Estimates, from a fitted model

# ML-estimated Knoop hardness [GPa]; ML-estimated characteristic Debye temperature [kelvin]; ML-estimated fusion temperature [K]; ML-estimated formation enthalpy [eV atom⁻¹]
CrCoPt: 3.0, 382, 1709, -0.14
Ba2.88Sr0.12MgTa2O9: 12, 423, 2246, -3.34
Tb3Ir9Sb3Ge2: 7.1, 238, 1860, -0.62
Co₀.₁V₂.₉Si: 11, 517, 2106, -0.46
ClF₅: 0.70, 184, 163, -0.71
La₂AgGeS₅: 3.4, 286, 1472, -1.54
DyAl₁₂: 3.2, 435, 1087, -0.17
LaZnCd: 2.0, 199, 1088, -0.36
Y₆MgAl₇Rh₂Ge₄: 6.6, 392, 1760, -0.85
ErPtGa₄: 4.3, 276, 1233, -0.66
GdBe₂: 4.8, 375, 1586, -0.10
Ni1.04Si1.91P0.02: 11, 479, 1375, -0.30
GaAlSe2: 1.5, 217, 1153, -0.93
Au₂AlB₂: 7.4, 292, 1237, -0.10
Al₂Cu₅Pd₈Rh₁₄: 2.4, 362, 1546, -0.14
Ni₀.₁₄Cr₀.₈₆ (space group Fm-3m, no. 225): 5.5, 557, 1679, 0.06
TaCrS: 7.7, 347, 1955, -0.72
Fe₃Au: 3.2, 269, 1415, 0.08
Pb₀.₉₉Al₀.₀₁: 0.22, 101, 551, -0.03
P₂S₃: 0.53, 226, 576, -0.25
Si₆FeTe₂: 5.9, 394, 1215, -0.14
MnMgNiPd: 2.9, 307, 1334, -0.37
Y₀.₉₅Sc₀.₀₅H₁.₉: 3.7, 494, 1541, -0.78
CaSb: 2.2, 248, 1491, -1.03
HfPbWC₃: 9, 285, 2024, -0.12
GdAuP (space group P6₃mc, no. 186): 3.8, 252, 1665, -1.05
TaNbMoF: 6.0, 303, 1901, -1.02
AlZnSi2Mo2 (space group P63/mmc): 8, 510, 1729, -0.39
MgRh₃: 1.8, 368, 1697, -0.23
SrGe5: 3.0, 274, 853, -0.25
PrGa6: 3.7, 298, 939, -0.38
CeZrScNbV: 2.4, 212, 1327, -0.07